Estimates, from a fitted model

For each compound: ML-estimated melting point T_m [K]; ML-estimated Debye temperature [K]
Hf0.98Zr0.02O2: 2926, 480
Al₂Ge: 934, 370
GdC (Pm3̄m): 2130, 330
Cs₆Nd₂In₃I₁₂Br₉: 817, 110
DyAuCl6 (P-1): 606, 140
Rb₄HgCl₆: 734, 130
BaSn₄: 889, 180
Zn₃W₂O₉: 1350, 330
K2TeBr1.8I4.2: 735, 120
Na2SrMg2Sn2As4: 1107, 260
RhAs₅: 1083, 340
RbFeBr₃: 789, 140
Cs₃CeI₆ (Fm3̄m): 934, 98
ZnAl2Se3O: 1449, 300
Zr₄Ge: 1966, 320
KSrF₃: 1372, 340
SiNCl: 987, 410
Bi₂Ge₂S₇: 963, 210
BaDy₂Se₄ (Pnma): 1842, 220
TiCuP₂S₆: 917, 240
Sr₅Co₃: 798, 140
Zn₂Sn: 602, 250
AsF₃: 299, 190
SbIO: 747, 160
Mg₂C: 1838, 800
Cs₁₁CeMn₃Cl₂₀: 871, 160
K4Mg3H10: 872, 510
Cs₂HfBr₆ (Fm3̄m): 1126, 120
ZrPt₂In: 1947, 200
BaSi₄O₉: 1660, 610
K3CeF6: 1200, 290
I₂O₇: 465, 270